Te3SeO8 (P-1), neutral Se vacancy (V_Se), Se-rich conditions | ML-r2SCAN+rVV10 | formation energy: 3.89 eV